ML-HSE06 predicts that monoclinic Cu3Pd2O10Ce2 (P2_1/c, #14) has an estimated Eg^dir of 1.73 eV.

ML-r2SCAN predicts that hexagonal Ti2NaO2N (P6_3/mmc, #194) has a Fermi-level density of states of 0.268 per eV per atom.

ML-r2SCAN+rVV10 gives triclinic C20H22HgN8O6 (P-1, #2) a Debye-averaged speed of sound of 1.88 km/s.

ML-DD-r2SCANH with spin-orbit coupling predicts that rhombohedral VNa2As2 (R-3, #148) has an excess of the smallest direct bandgap over the fundamental bandgap at the DD-r2SCANH level of 0.101 eV.